Estimates for ideal, clean interfaces

estimated r2SCAN+rVV10 predicts that RuTe2 (111)/TlBiTe2 (0001) has a work of separation of 0.67 J/m².

estimated r2SCAN+rVV10 gives Re (0001)/SrGa2Te4 (010) (remark: this method failed a lab check: work of separation) a work of separation of 0.97 J/m².

estimated r2SCAN+rVV10 gives Ti2N (110)/rhombohedral InSe (0001) (remark: this method failed a lab check: work of separation) a work of separation of 2.66 J/m².

estimated r2SCAN+rVV10 predicts that MoP (10-10)/Bi2O2Se (101) (remark: this method failed a lab check: work of separation) has a work of separation of 0.86 J/m².

estimated r2SCAN+rVV10 gives PtSn (10-10)/NbB2 (0001) a work of separation of 3.32 J/m².

estimated r2SCAN+rVV10 gives Fm-3m ScN(100) on F-43m GaAs(110) a work of separation of 0.45 J/m².

estimated r2SCAN+rVV10 predicts that RuAl (110)/NdMg2 (100) has a work of separation of 3 J/m².

estimated r2SCAN+rVV10 gives Be (10-11)/YNbO4 (010) (remark: this method failed a lab check: work of separation) a work of separation of 1.04 J/m².

estimated r2SCAN+rVV10 gives W2C (010)/IrO2 (101) a work of separation of 4.45 J/m².

estimated r2SCAN+rVV10 gives La3TaO7 (110)/Zn2V2O7 (110) a work of separation of 1.39 J/m².

estimated r2SCAN+rVV10 predicts that Fm-3m Pd(111) on P42/mnm RuIn3(001) (remark: this method failed a lab check: work of separation) has a work of separation of 2.89 J/m².

estimated r2SCAN+rVV10 gives Pm-3m NdCd(110) on R-3m Sb(0001) a work of separation of 1.27 J/m².

estimated r2SCAN+rVV10 gives NiAl(110) on WO3(−101) (monoclinic tungsten trioxide structure) (remark: this method failed a lab check: a work of adhesion's change between two substrates) a work of separation of 0.96 J/m².

estimated r2SCAN+rVV10 gives P-4m2 InGaSb2(001) [zincblende (100)] on P4/nmm BiOCl(001) a work of separation of 0.3 J/m².

estimated r2SCAN+rVV10 gives CdCN2 (11-20)/Cu2ZnSiS4 (010) a work of separation of 0.5 J/m².

estimated r2SCAN+rVV10 gives Pm-3m ThTe(100) on R-3m RbErS2(10-11) (remark: this method failed a lab check: work of separation) a work of separation of 1.35 J/m².

estimated r2SCAN+rVV10 gives Mo (100)/Cu2GeTe3 (010) a work of separation of 2.75 J/m².

estimated r2SCAN+rVV10 predicts that TiIr3 (111)/tetragonal YSi2 (001) has a work of separation of 4.15 J/m².

estimated r2SCAN+rVV10 gives PrH2 (110)/BaSiO3 (001) (remark: this method failed a lab check: work of separation) a work of separation of 0.84 J/m².

estimated r2SCAN+rVV10 gives P63/mmc ScTe(10-10) on I4/m Nb4N5(100) a work of separation of 1.25 J/m².

estimated r2SCAN+rVV10 gives Pt (111)/Ta3AlC2 (0001) a work of separation of 5.78 J/m².

estimated r2SCAN+rVV10 gives Mo2B (211)/KDyS2 (10-14) (remark: this method failed a lab check: work of separation) a work of separation of 1.44 J/m².

estimated r2SCAN+rVV10 predicts that Sr-terminated SrVO3 (001) with a Pt (001) overlayer (remark: this method has passed no lab check, and failed one on pairs that react) has a work of separation of 1.64 J/m².

estimated r2SCAN+rVV10 predicts that Sc4C3 (110)/SrF2 (111) has a work of separation of 1 J/m².

estimated r2SCAN+rVV10 predicts that NbGe2 (0001)/YbHg (100) has a work of separation of 2.43 J/m².

estimated r2SCAN+rVV10 gives SrO-terminated SrTiO3 (001) with an AgMg (110) overlayer (remark: this method failed a lab check: a work of adhesion's change between two substrates) a work of separation of 0.79 J/m².

estimated r2SCAN+rVV10 predicts that ZrTe2 (0001)/rhombohedral InSe (0001) (remark: this method failed a lab check: work of separation) has a work of separation of 0.28 J/m².

estimated r2SCAN+rVV10 predicts that Tl (10-11)/Ti2AlN (0001) has a work of separation of 2.47 J/m².

estimated r2SCAN+rVV10 predicts that CoPt (101)/CdTe (111)A (remark: this method failed a lab check: work of separation) has a work of separation of 1.33 J/m².

estimated r2SCAN+rVV10 predicts that Cmce LaOS(111) on R-3m KLaTe2(0001) has a work of separation of 0.62 J/m².

estimated r2SCAN+rVV10 gives MoN (11-20)/SrHg (111) a work of separation of 2.19 J/m².

estimated r2SCAN+rVV10 predicts that NbIr3 (110)/TiRe (100) has a work of separation of 5.81 J/m².